Estimates for ideal, clean interfaces

| Crystal | Method | Remark | Work of separation W_sep [J/m^2] |
|---|---|---|---|
| cubic HoTe(100) with a cubic DyH2(111) overlayer | ML-predicted r2SCAN+rVV10 | - | 1.08 |
| cubic PtAl(110) with a tetragonal NbP(103) overlayer | ML-predicted r2SCAN+rVV10 | - | 2.5 |
| P63mc GaN(11-20) on I-4 Cu2ZnSnS4(001) | ML-predicted r2SCAN+rVV10 | - | 1.34 |
| cubic CoAl(110) with a cubic SrTl(110) overlayer | ML-predicted r2SCAN+rVV10 | - | 2.18 |
| LiF(001)/Cu3Au(111) interface | ML-predicted r2SCAN+rVV10 | this method failed a lab check: a work of adhesion's change between two substrates | 0.38 |
| Sr-terminated SrSnO3(010)/CuPd(110) interface | ML-predicted r2SCAN+rVV10 | this method failed a lab check: a work of adhesion's change between two substrates | 1 |
| cubic BaS(100) with a tetragonal Rb2CaH4(001) overlayer | ML-predicted r2SCAN+rVV10 | - | 0.55 |
| tetragonal RbAlF4(001) with an AuCu3-type TmIn3(100) overlayer | ML-predicted r2SCAN+rVV10 | this method failed a lab check: work of separation | 0.27 |
| Pnma CoB(210) on Fd-3m NdPt2(100) | ML-predicted r2SCAN+rVV10 | - | 3.37 |
| body-centered tetragonal In(001) with a tetragonal Cr5B3(001) overlayer | ML-predicted r2SCAN+rVV10 | - | 3.14 |
| α-Mg3Sb2(0001) with a cubic BP(110) overlayer | ML-predicted r2SCAN+rVV10 | - | 0.86 |
| hexagonal CdSe(10-10) with a rhombohedral Sb(01-15) overlayer | ML-predicted r2SCAN+rVV10 | this method failed a lab check: work of separation | 0.44 |
| tetragonal Cr5B3(101) with a tetragonal FePt(001) overlayer | ML-predicted r2SCAN+rVV10 | - | 5.78 |
| orthorhombic YGe3(010) with a hexagonal WN(0001) overlayer | ML-predicted r2SCAN+rVV10 | - | 4.6 |
| rutile-type GeO2(101)/Hf(0001) interface | ML-predicted r2SCAN+rVV10 | this method failed a lab check: a work of adhesion's change between two substrates | 6.54 |
| rhombohedral Bi(0001) with a rhombohedral Pd20Te7(11-20) overlayer | ML-predicted r2SCAN+rVV10 | - | 1.08 |
| rhombohedral SbI3(10-11) with a tetragonal HfO2(001) overlayer | ML-predicted r2SCAN+rVV10 | - | 0.51 |
| monoclinic Ag2SiS3(001) with a tetragonal Ti5Si4(001) overlayer | ML-predicted r2SCAN+rVV10 | this method failed a lab check: work of separation | 1.92 |
| hexagonal TaSi2(0001) with a tetragonal NbTe4(111) overlayer | ML-predicted r2SCAN+rVV10 | - | 1.69 |
| tetragonal ZnF2(110) with a trigonal TiTe2(0001) overlayer | ML-predicted r2SCAN+rVV10 | this method failed a lab check: work of separation | 0.27 |
| tetragonal Cu2CdSnS4(001) with a tetragonal Zr3Si(100) overlayer | ML-predicted r2SCAN+rVV10 | this method failed a lab check: work of separation | 3.03 |
| P-3m1 SiTe2(01-11) on R-3m RbLaO2(10-14) | ML-predicted r2SCAN+rVV10 | this method failed a lab check: work of separation | 0.51 |
| orthorhombic TiSi(110) with a monoclinic Hf2Te(001) overlayer | ML-predicted r2SCAN+rVV10 | - | 1.47 |
| rhombohedral InSe(0001) with an orthorhombic W2C(101) overlayer | ML-predicted r2SCAN+rVV10 | this method failed a lab check: work of separation | 1.95 |